| Crystal | Space group | Theory | Vibrational free energy (50 K) [meV/atom] |
|---|---|---|---|
| In16Pt7Y6 | Fm-3m | ML-DFT-r2SCAN | 19 |
| TiNbSi2NiSn | Ima2 | ML-DFT-r2SCAN | 42 |
| Sb8Se7 | P-3m1 | ML-r2SCAN+rVV10 | 18 |
| InHg2Se | C2/m | ML-r2SCAN+rVV10 | 11 |
| MnPtHfO6 | C2/c | ML-r2SCAN+U | 72 |
| SrSb2O4 | I41 | ML-DFT-r2SCAN | 53 |
| Dy2SrO4 | Pnma | ML-DFT-r2SCAN | 51 |
| HgBiInF6 | P1 | ML-r2SCAN+U+rVV10 | 35 |
| Ba2LaPO6 | Fm-3m | ML-DFT-r2SCAN | 62 |
| BaUO4 (barium uranate) | P2/c | ML-DFT-r2SCAN | 54 |
| ordered Mg0.5Zn0.5B4O7 | Pmmm | ML-r2SCAN+U | 124 |
| LaKTe4 | P4/nbm | ML-r2SCAN+rVV10 | 16 |
| NbGdCa2O6 | Cmc21 | ML-DFT-r2SCAN | 60 |
| VTiAgO5 | P-1 | ML-DFT-r2SCAN | 66 |
| Cd4Be3Ge3O12Te | P-43n | ML-DFT-r2SCAN | 74 |
| MnCrHf | Amm2 | ML-DFT-r2SCAN | 32 |